{"compound": "cubic Zr2C", "space_group": "Fd-3m", "method": "ML-r2SCAN", "average linear thermal expansivity at T = 300 K [ppm/K]": 4.9}
{"compound": "orthorhombic TbMnFe", "space_group": "Cmcm", "method": "ML-r2SCAN, quasi-harmonic to first order", "mean linear thermal expansion coefficient at 300 K from r2SCAN [ppm/K]": 14.1}